compound; symmetry; case; theory; result
Ac2ClF5; No. 71; -; ML-r2SCAN meta-GGA; ε∞ 2.66
W5Cu2Rh3Ir6; No. 21; -; ML-r2SCAN meta-GGA; predicted VBM–CBM gap 0.00 eV
GaN(0001) contacted by Ni3Sb; -; -; ML-r2SCAN meta-GGA; interfacial energy 1.46 J m⁻²
SnTe; Fm-3m; Te and Sn on each other's sites, charge: 0; ML-r2SCAN+rVV10; energy cost of swapping two nearby atoms 1.84 eV